Calculated results with some random noise added

The Mg-on-Al substitution as a nearest neighbour of one Hf atom in place of a host Al atom in θ-Al2O3 (C2/m) was studied in approximate HSE06, where its binding energy for Hf_Al(+1) + Mg_Al(-1) → Hf_Al–Mg_Al(0) equals 0.79 eV.

Within approximate HSE06, the N vacancy paired with a single Y atom replacing Al at nearest-neighbour distance in wurtzite AlN is found to have an association energy for Y_Al(0) + v_N(-1) → Y_Al–v_N(-1) of 1.57 eV.

Within approximate HSE06, a vacancy on the O sublattice as a nearest neighbour of one Hf atom in place of a host Al atom in rhombohedral LaAlO3 (R-3c) is found to have a stabilization energy of the pair in Hf_Al(+1) + v_O(0) → Hf_Al–v_O(+1) of 0.09 eV.

Al substituting for Ti next to F on the O site in rutile TiO2 was studied in approximate HSE06 (remark: sensitive to the host's soft mode), where its defect-pair binding energy for Al_Ti(0) + F_O(+1) → Al_Ti–F_O(+1) equals 0.27 eV.

Within approximate HSE06, the Si_Ga-H_i complex in InGaZnO4 (P2/m) (an ordered alloy) is found to have a binding energy (positive if they attract) (between neutral defects) of 0.14 eV.

Within approximate HSE06, the 1NN complex of Y occupying one Zr site with substitutional N on the O site in Hf0.5Zr0.5O2 in hafnia's polar orthorhombic form, with Hf and Zr in alternate (001) planes (remark: the host may rearrange around N_O–Y_Zr(+6); N_O–Y_Zr(+6) may not be converged; the host may rearrange around N_O(+5); N_O(+5) may not be converged; the host may rearrange around Y_Zr(+1)) is found to have a binding energy of the +6 complex of 1.19 eV.

One F atom in place of a host C atom and an interstitial O atom side by side in 4H-SiC was studied in approximate HSE06, where its binding energy with the Fermi level at the valence band's top equals 2.61 eV.

One Lu atom in place of a host Hf atom adjacent to a single C atom replacing O in monoclinic HfO2 was studied in approximate HSE06, where its binding energy when E_F lies at mid-gap equals 0.92 eV.

Within approximate r2SCAN, vacancy-assisted Ni on Ru sites (with V_Ru) in hcp Ru is found to have a migration barrier (in all three dimensions) of 1.75 eV.

Within approximate HSE06, a vacant Zr site with an empty O lattice site as its nearest neighbour in monoclinic ZrO2 (P21/c) (remark: the host may rearrange around v_O–v_Zr(0)) is found to have a transition level above valence band (0/-2) of 1.92 eV.

Within approximate r2SCAN, Ga interstitial [+3] in rutile GeO2 is found to have a migration energy (along [0 0 1]) of 0.29 eV.

Within approximate r2SCAN, Ni_Mg with a neighbouring V_Mg in the -2 charge state in rock-salt MgO (unpaired electrons: 2) is found to have a migration enthalpy (in all three dimensions) of 1.62 eV.

Within approximate r2SCAN, Ga_int carrying total charge +1 in bulk hexagonal BN is found to have a migration barrier (within the (0 0 1) plane) of 0.25 eV.

Within approximate HSE06, the S_N substitutional defect adjacent to one Sn atom in place of a host Ga atom in wurtzite GaN (P63mc) is found to have a binding energy (positive if they attract) (S_N(+1) + Sn_Ga(+1) + e⁻ → S_N–Sn_Ga(+1)) of -0.97 eV.

Hf on the Si sublattice next to a single N atom replacing O in α-quartz SiO2 was studied in approximate HSE06 (remark: Hf_Si–N_O(+3) may not be converged), where its binding energy (positive if they attract) (Hf_Si(0) + N_O(+1) + 2 h⁺ → Hf_Si–N_O(+3)) equals 1.56 eV.

The N_O-Ti_Ga pair in β-Ga2O3 (C2/m) was studied in approximate HSE06 (remark: N_O–Ti_Ga(+5) may not be converged; the host may rearrange around N_O–Ti_Ga(+5)), where its binding energy (positive if they attract) (N_O(+4) + Ti_Ga(+1) → N_O–Ti_Ga(+5)) equals -1.85 eV.